Surrogate-model predictions

We ran ML-estimated HSE06 on Ag on Cd's site next to Na on Cd's site in zinc-blende CdTe (remark: shallow levels aren't counted) and found that its energy of the -1/-2 transition below the conduction band bottom is 1 eV.
We ran surrogate HSE06 on one Be atom in place of a host Hf atom adjacent to the B-on-Si substitution in HfSiO4 (space group I41/amd) (remark: shallow levels aren't counted) and found that its -2/-3 level below the conduction band minimum is 4.89 eV.
We ran ML-estimated HSE06 on the nearest-neighbour pair of Te at a site normally held by O and Sr occupying one In site in bixbyite In2O3 (space group Ia-3) and found that its binding energy when E_F lies at mid-gap is 1.34 eV.
When In substituting for Zn beside Cl substituting for O in wurtzite ZnO is calculated with ML-estimated HSE06, the binding energy (positive if they attract) (Fermi level at mid-gap) is -0.79 eV.
We ran ML-predicted HSE06 on the Mg_Al-Re_Al complex in wurtzite AlN and found that its binding energy (attraction positive) for Mg_Al(-1) + Re_Al(-1) → Mg_Al–Re_Al(-2) is -0.43 eV.
We ran surrogate HSE06 on a Se_Si substitution next to a Fe atom at an interstitial site in diamond cubic Si (space group Fd-3m) and found that its Fermi-level-dependent binding energy at mid-gap is 0.26 eV.
We ran estimated HSE06 on Sr at a site normally held by Ga paired with the Ag-on-Ga substitution at nearest-neighbour distance in zinc-blende GaAs (space group F-43m) (remark: shallow levels aren't counted) and found that its 0/-1 level, VBM-referenced is 0.22 eV.
When a single Re atom replacing Hf with an interstitial N atom as its nearest neighbour in monoclinic HfO2 (space group P21/c) is calculated with surrogate HSE06, the binding energy of the complex formed via Re_Hf(+2) + N_i(+2) → Re_Hf–N_i(+4) is -0.45 eV.
We ran ML-estimated HSE06 on Nb on the Si site paired with a Si vacancy with charge +1 in SiC (space group P63mc) (4H) and found that its migration barrier is 6.19 eV.
When a complex of Ag substituting for Zn and a single Sn atom replacing Ga at nearest-neighbour separation in crystalline InGaZnO4, with Ga and Zn ordered in rows is calculated with ML-HSE06 (remark: shallow levels aren't counted), the +1/0 thermodynamic level below the CBM is 2.36 eV.
We ran ML-estimated HSE06 on the nearest-neighbour pair of the Mo-on-Ga substitution and the K_Ga substitutional defect in monoclinic Ga2O3 (remark: shallow levels aren't counted) and found that its transition level above valence band (0/-1) is 2.76 eV.
When vacancy-mediated Ni diffusion in C (space group Fd-3m) (diamond-cubic, on C's site, paired with a vacancy of C, charge +2) is calculated with ML-estimated r2SCAN, the migration energy is 7.4 eV.
When interstitial Li beside a Cu_i interstitial in alpha-quartz SiO2 is calculated with ML-predicted HSE06, the charge-conserving binding energy for Cu_i(-1) + Li_i(-1) → Cu_i–Li_i(-2) is -0.05 eV.
When Ge_i carrying total charge 0 in ZnTe (space group F-43m) (zinc-blende) is calculated with estimated HSE06, the rate-limiting migration barrier is 0.59 eV.
We ran ML-HSE06 on the Ag_In-P_Ga pair in In0.5Ga0.5As, with In and Ga in alternate (001) planes (the real alloy is mostly random) and found that its binding energy of the complex formed via Ag_In(-2) + P_Ga(+2) → Ag_In–P_Ga(0) is 1.09 eV.
When a complex of a calcium atom occupying a gallium site and niobium replacing a gallium atom in hexagonal GaN is calculated with ML-estimated HSE06 (remark: shallow levels aren't counted), the E_C − ε(+1/0) is 0.59 eV.